At the ML-r2SCAN on a learned potential's paths level, Mg vacancy diffusion in tetragonal MgP₂ (P4₃2₁2) (ion charge: 2, path: the easiest) shows an activation energy for migration of 0.73 eV.

At the ML-r2SCAN+rVV10 level, Ba₄Ta₂O₉ (0001) deposited on TaRu (110), coincidence cell 4 (remark: this method failed a lab check) shows a separation work of 1.09 J m-2.

At the ML-r2SCAN with HSE06 band edges level, a H-site vacancy (V_H) in rock salt potassium hydride (remark: further charges may be stable) shows an acceptor ionization energy (-/0) of 4.35 eV.

At the ML-r2SCAN+rVV10 with HSE06 band edges level, perovskite CaSnO₃ (010)/Mg₄Nb₂O₉ (0001) shows a hole barrier from CaSnO₃ into Mg₄Nb₂O₉ of 0.61 eV.

At the ML-r2SCAN with HSE06 band edges level, a Ta₂Si contact on SiGe (110) (remark: this method failed a lab check) shows an n-type SBH of 0.59 eV.

According to ML-DFT-r2SCAN, triclinic AgF₉S₂ (P1̄) has an electron effective mass m* of 2.67 mₑ.

According to ML-r2SCAN+rVV10, the (1 0 1̄) monoclinic Ba₅P₈ surface (C2/m) (from the bulk band edges) has an IP of 3.60 eV.

At the ML-r2SCAN+rVV10 with HSE06 band edges level, PbI₂ (0001) [4H polytype]/BaF₂ (111) shows a hole barrier from PbI₂ into BaF₂ of 2.47 eV.